Source of all values: a machine-learned model estimating the named method's output, not calculations or measurements. Some random noise has been added.

Result for an overlayer of Pt(111) on baddeleyite-type ZrO2(001) with Ti at an areal density of 8.4 nm^-2 at the buried interface (remark: not checked against measurements), ML-predicted r2SCAN level, relaxed separation energy per unit area: 1.7 J/m2.
Based on ML-predicted r2SCAN+rVV10, the relaxed work of separation for CuAu(101) on CuAl2-type Ta2Si(112) with 1.1e15 atoms/cm² of Cl between them (remark: this method has passed no lab check, and failed one on pairs that react) is estimated at 0.8 J/m².
Going by ML-predicted r2SCAN, the relaxed work of adhesion for C40-type TaSi2(10-11) covered first with Mn at an areal density of 9.9 nm^-2 and then with Sn(100) (remark: not checked against measurements) should be about 2.6 J/m².
In ML-predicted r2SCAN, the work of separation (relaxed separated slabs minus the joined interface, per unit area, with the impurity on its preferred side) associated with an interface holding B at 0.21 monolayer coverage between Ru(0001) and C-ended W2C(110) (ζ-Fe2N structure) (remark: not checked against measurements) is about 3.4 J/m2.
Evaluating the film-substrate work of separation (including relaxation, with the impurity remaining on the surface where it is more stable) for TiAl(101) on HfO2(001) (tetragonal zirconia structure) with 5.2e14 Mn atoms per square centimetre where the two meet (remark: not checked against measurements) with ML-predicted r2SCAN gives 1.5 J/m2.
The work of separation for the Sn(100)/TaN(11-20) (ε-TaN structure) interface with 6.7 atoms of B per square nanometre (remark: this method has passed no lab check, and failed one on pairs that react), according to ML-predicted r2SCAN+rVV10, is 1.3 J/m².
If you need the separation energy per unit area (after relaxation, impurity kept on the side that minimizes the energy) for Ag(111) bonded to Mo5Si3(101) (W5Si3 structure) with an amount of S equivalent to 0.93 ML in between (remark: this method has passed no lab check, and failed one on pairs that react), ML-predicted r2SCAN+rVV10 gives 0.7 J/m2.
Using ML-predicted r2SCAN, we find that the work of separation for a film of Pb(001) on NiSi(111) (MnP structure) with 1.4e15 atoms/cm² of B at the interface (remark: not checked against measurements) is about 0.48 J/m2.
We consider Os(0001) bonded to TiSi2(010) (C54 structure) with 11.1 N atoms per square nanometre in between (remark: this method has passed no lab check, and failed one on pairs that react), for which the ML-predicted r2SCAN+rVV10 relaxed work of adhesion is 2.2 J/m².
Result for an overlayer of Bi(0001) on Pd2Si(0001) (Fe2P structure) with 11.8 atoms of F per square nanometre at the buried interface (remark: this method has passed no lab check, and failed one on pairs that react), ML-predicted r2SCAN+rVV10 level, relaxed work of separation (cost per unit area of detaching the film, with the impurity on the more favourable face): 0.6 J/m2.
As for W(110) on B-ended HfB2(0001) (aluminium diboride structure) with Mg impurities at 8.2e14 cm⁻² where the two meet (remark: not checked against measurements), the interfacial work of separation with ML-predicted r2SCAN comes out at about 2.4 J/m².
Checked the ML-predicted r2SCAN+rVV10 impurity-modified work of separation for CoAl(110) on MgO(001) (rock salt structure) with Mn at a coverage of 0.70 ML where the two meet (remark: this method failed a lab check: a work of adhesion's change between two substrates) and got 1.79 J/m2.
Evaluating the interfacial work of separation for the Tl(0001)/MgB2(10-11) (aluminium diboride structure) interface with N at a coverage of 1.12 ML (remark: this method has passed no lab check, and failed one on pairs that react) with ML-predicted r2SCAN+rVV10 gives 0.8 J/m2.
